Surrogate-model predictions

Compound & Theory & Remark & Work of separation [J m-2] \\
\hline
YNiBi(110) covered by RhSi(100) & ML-predicted r2SCAN+rVV10 & this method failed a lab check: work of separation & 2.1 \\
Na$_2$S$_5$(110) covered by Ag$_3$PO$_4$(110) & ML-predicted r2SCAN+rVV10 & - & 0.8 \\
SmRh(110) covered by SrTl(110) & ML-predicted r2SCAN+rVV10 & - & 1.7 \\
P63/mmc Zr(10-10) on Pnna BiNbO4(110) & ML-predicted r2SCAN+rVV10 & this method failed a lab check: work of separation & 4.3 \\